InAl2Si39As30 (P-42m) by ML-DFT-HSE06 → predicted band gap E_g 0.00 eV
SnSb2Te2Se2 (Pm) by ML-r2SCAN+rVV10 → bulk modulus K 31.0 GPa
BaPaW4 (F-43m) by ML-DFT-r2SCAN → bulk modulus K 147 GPa
AgY2LiS4 (P2/m) by ML-DFT-HSE06 → predicted band gap E_g 2.40 eV
hexagonal TiB2(0001) on zircon-type ZrSiO4(110) by ML-r2SCAN+rVV10 with HSE06 band edges (remark: this method failed a lab check) → n-type Schottky barrier 1.43 eV
gadolinium tungstate (Pbcn) by ML-r2SCAN+U → G-modulus 14.2 GPa
Bi2Ga15Ca2SrN19 (P4mm) by ML-DFT-r2SCAN → predicted band gap E_g 0.51 eV
Pd4Rb3F12 (Im-3m) by ML-DFT-HSE06 → predicted band gap E_g 0.00 eV
Al4Pd2V3Sc3 (F-43m) by ML-DFT-r2SCAN → predicted band gap E_g 0.00 eV
Cs4PaMoI8Cl4 (C2) by ML-r2SCAN+rVV10 → predicted band gap E_g 1.48 eV
Ni2Cd3Sb5H14F21 (P2_1) by ML-r2SCAN+rVV10 → bulk modulus K 26.0 GPa
Rh2MnIn (Fm-3m), (110) surface by ML-RPBE → E_ads(O) from RPBE 0.38 eV